| Formula | Functional | Remark | Density (d) [g/cm3] |
|---|---|---|---|
| copper-cobalt glass (57 at.% Cu and 43 at.% Co) | ML-r2SCAN meta-GGA | a learned potential made the glass | 8.90 |
| amorphous Mg54Ti28La18 oxide | ML-r2SCAN+rVV10 | a learned potential made the glass | 4.16 |